CuAu(110) with an Al(111) overlayer / ML-r2SCAN+rVV10 (remark: this method failed a lab check) / separation work 2.71 J/m²
Cs2Ag2ZrSe4 [C222], (010) surface / an ML model of the study of adsorption in HSE06 (starting from r2SCAN+rVV10's structures) / HSE06 ΔE$_{ads}$(H) 1.55 eV
As$_4$AgGa$_3$ [P4/mmm] / ML-r2SCAN / bulk modulus B$_0$ 70 GPa
AgInTe$_2$(001) with a Sr$_2$Ru$_3$O$_{10}$(10$\bar{1}$) overlayer / ML-r2SCAN+rVV10 (remark: this method failed a lab check) / separation work 1.15 J/m²
AlS$_2$Cl$_2$ [P$\bar{1}$], (0 1 0) surface / ML-r2SCAN+D4 / specific surface energy 0.11 J/m²
Mn$_3$Ni$_3$SP$_2$ [P$\bar{6}$2m] / ML-r2SCAN / E$_f$ -0.61 eV atom⁻¹
AlAs$_{1-x}$Sb$_x$ (x = 0.9375)/InAs, coherently strained to (001)-oriented ZnTe / ML-HSE06+SOC (remark: this method failed a lab check) / hole barrier from AlAs$_{0.0625}$Sb$_{0.9375}$ into InAs 0.20 eV
TlNiP$_3$O$_9$ [R3] / ML-r2SCAN+rVV10 / estimated energy gap 3.69 eV